Estimated by a model fitted to DFT

Formula  System  Method  Migration barrier [eV]
θ-Al2O3  Ge_i diffusion, +2 charge state  ML-r2SCAN meta-GGA  0.84
orthorhombic YF3  Ca_i diffusion, +2 charge state  ML-r2SCAN meta-GGA  1.6
bixbyite Sc2O3  B–vacancy pair moving on the Sc sublattice, -3 charge state  estimated r2SCAN meta-GGA  2.04
AlN  Sr–vacancy pair moving on the Al sublattice, -4 charge state  estimated r2SCAN meta-GGA  2.92